Approximate values: calculated results with some random noise added.

With approximate PBE0, the (-3/-4) level relative to the valence band maximum for a nearest-neighbor V_Zr–Ta_Hf pair in HfZrO4 (hafnium zirconate) (Pc, an ordered alloy) (remark: Ta_Hf–v_Zr can rearrange into a lower defect) is 5.11 eV.
Entry for diffusion of nitrogen-site carbon via nitrogen vacancies in BN (boron nitride) (P63/mmc, hexagonal, neutral): approximate HSE energy of the highest saddle point for an impurity jump = 5.52 eV.
We report the approximate PBE0 binding energy (Al_Si′ + P_Si• → (Al_Si-P_Si)×, > 0 is attractive) for a nearest-neighbor P_Si–Al_Si pair in zircon-type ZrSiO4 as -0.07 eV.
Q: What is the approximate r²SCAN barrier to long-range migration in three dimensions for Ca migration by the vacancy mechanism in ZnTe (F-43m, zinc-blende, on Zn's site, paired with a vacancy of Zn, charge -2)? A: about 0.92 eV.
The approximate r2SCAN+rVV10 with HSE06 band edges result for the electron barrier from SiC into SrHCl of the SrHCl (001)/SiC (110) [F-43m] heterojunction is about 0.78 eV.
The entry for a nearest-neighbor P_Si–N_O pair in hafnon (hafnium(IV) silicate) (remark: N_O–P_Si(+5) may not be converged) records the approximate HSE metastable (+5/+4) level's depth below the conduction band minimum as about 5.5 eV.
Using approximate r2SCAN (Ansatz, relaxing), we find that the GB segregation energy E_seg per defect for a (10-11) grain boundary in Ru with interstitial S at site 1 and substitutional S at the tight site is -1.6 eV.
In this work, the migration barrier height along [0 0 1] for interstitial argon (Ar_i) diffusion in Si3N4 (trisilicon tetranitride) (P63/m, β-phase, neutral) at the approximate HSE level is about 0.57 eV.
